Properties predicted by machine learning (not first-principles results).

[ML-r2SCAN] BaNa2Mn2I8 (space group Fdd2): estimated band gap E_g = 3.23 eV